Surrogate-model predictions

monoclinic TiS3(001) with a tetragonal TaO2(100) overlayer / ML-estimated r2SCAN+rVV10 (remark: this method failed a lab check: work of separation) / work per unit area to separate the interface into two free surfaces 0.26 J/m^2
Fm-3m Cu(100) on Pm-3m CsCl(110) / ML-estimated r2SCAN+rVV10 (remark: this method failed a lab check: work of separation) / work per unit area to separate the interface into two free surfaces 0.44 J/m^2
orthorhombic CoGe2(111) with a cubic SrTl(100) overlayer / ML-estimated r2SCAN+rVV10 / work per unit area to separate the interface into two free surfaces 1.84 J/m^2
bcc W(110) with a cubic V3Ge(111) overlayer / ML-estimated r2SCAN+rVV10 / work per unit area to separate the interface into two free surfaces 5.03 J/m^2
Fm-3m CoSi2(111) on Pnma SrZnO2(001) / ML-estimated r2SCAN+rVV10 (remark: this method failed a lab check: work of separation) / work per unit area to separate the interface into two free surfaces 1.86 J/m^2
tetragonal AlInAs2(001) [zincblende (100)] with a cubic ScPt3(100) overlayer / ML-estimated r2SCAN+rVV10 (remark: this method failed a lab check: work of separation) / work per unit area to separate the interface into two free surfaces 2.21 J/m^2
cubic Pd3Sn(100) with a bcc Li(110) overlayer / ML-estimated r2SCAN+rVV10 / work per unit area to separate the interface into two free surfaces 3 J/m^2
P6/mmm YGa2(11-20) on I-4 Ti3Ge(110) / ML-estimated r2SCAN+rVV10 / work per unit area to separate the interface into two free surfaces 2.53 J/m^2
rutile RuO2(100) with an orthorhombic TiSi(001) overlayer / ML-estimated r2SCAN+rVV10 / work per unit area to separate the interface into two free surfaces 3.8 J/m^2
SrO-terminated SrTiO3(001) (cubic perovskite type) with a Na(110) overlayer / ML-estimated r2SCAN+rVV10 (remark: this method failed a lab check: a work of adhesion's change between two substrates) / reversible work per unit area to separate the interface into two free surfaces 0.41 J/m^2
tetragonal MoSi2(101) with a fcc Pd(111) overlayer / ML-estimated r2SCAN+rVV10 / work per unit area to separate the interface into two free surfaces 4.41 J/m^2
bcc Cs(110) with a tetragonal Mo3B2(100) overlayer / ML-estimated r2SCAN+rVV10 / work per unit area to separate the interface into two free surfaces 0.9 J/m^2
Co(0001) on WO3(−101) (monoclinic tungsten trioxide structure) / ML-estimated r2SCAN+rVV10 (remark: this method failed a lab check: a work of adhesion's change between two substrates) / reversible work per unit area to separate the interface into two free surfaces 1.04 J/m^2
cubic LaPb3(111) with a rhombohedral Ti5Al2C3(0001) overlayer / ML-estimated r2SCAN+rVV10 / work per unit area to separate the interface into two free surfaces 2.7 J/m^2
trigonal CaCd2P2(0001) with a bcc W(111) overlayer / ML-estimated r2SCAN+rVV10 (remark: this method failed a lab check: work of separation) / work per unit area to separate the interface into two free surfaces 3.26 J/m^2
rhombohedral NaHoS2(10-14) with an orthorhombic Sr3Sn2O7(100) overlayer / ML-estimated r2SCAN+rVV10 / work per unit area to separate the interface into two free surfaces 1.21 J/m^2
LaPO4(001) (monazite type) with an Ag(111) overlayer / ML-estimated r2SCAN+rVV10 (remark: this method failed a lab check: a work of adhesion's change between two substrates) / reversible work per unit area to separate the interface into two free surfaces 0.59 J/m^2
trigonal Ti2O(10-10) with a tetragonal TiAl(001) overlayer / ML-estimated r2SCAN+rVV10 / work per unit area to separate the interface into two free surfaces 4.48 J/m^2
Fm-3m YSe(100) on Pnnm CaCl2(010) / ML-estimated r2SCAN+rVV10 (remark: this method failed a lab check: work of separation) / work per unit area to separate the interface into two free surfaces 0.65 J/m^2
Pm-3m TmIn3(100) on R3m NiS(11-20) / ML-estimated r2SCAN+rVV10 / work per unit area to separate the interface into two free surfaces 2.19 J/m^2
chalcopyrite CaGeN2(001) with a monoclinic HfTe3(001) overlayer / ML-estimated r2SCAN+rVV10 (remark: this method failed a lab check: work of separation) / work per unit area to separate the interface into two free surfaces 0.51 J/m^2
cubic BeSe(110) with a fcc Cu(100) overlayer / ML-estimated r2SCAN+rVV10 (remark: this method failed a lab check: work of separation) / work per unit area to separate the interface into two free surfaces 1.04 J/m^2
monoclinic ZrSe3(001) with a fcc Al(111) overlayer / ML-estimated r2SCAN+rVV10 (remark: this method failed a lab check: work of separation) / work per unit area to separate the interface into two free surfaces 0.72 J/m^2
hexagonal Pd2Ge(10-10) with a cubic RuAl(110) overlayer / ML-estimated r2SCAN+rVV10 / work per unit area to separate the interface into two free surfaces 3.59 J/m^2